Estimates, from a fitted model

ML-estimated E_g [electron volts]
Fm$\bar{3}$m Sm$_{0.15}$Ce$_{0.85}$O$_2$ = 3.1
Na$_2$CuN$_4$O$_{12}$ = 3.0
AgIn$_5$O$_8$ = 2.8
CeCaO$_3$ = 3.9
PbCr$_2$O$_4$ = 2.1
CaN4Pr4Se3Sr2 = 1.9
Cc Li2Ga2GeSe6 = 2.6
Cs2SnI3Cl3 = 2.0